Estimated by a model fitted to DFT

| Formula | Symmetry | System | Functional | Result |
|---|---|---|---|---|
| HfZrO4 | Pc, #7 | Se-Ti pair (Se_O–Ti_Zr), ordered alloy | ML-estimated HSE06 | binding energy (positive if they attract) (Fermi level at the host's own trapped hole's level) 0.8 eV |
| tetragonal SrTiO3 | I4/mcm, #140 | In-Na pair (In_Ti–Na_Sr) | ML-HSE06 | binding energy (positive if they attract) (Fermi level at the conduction band's bottom) -0.17 eV |